YIr4Nb6 (space group P-6m2) / ML-r²SCAN / interband contribution to ε_2 at 1.25 eV: 33.8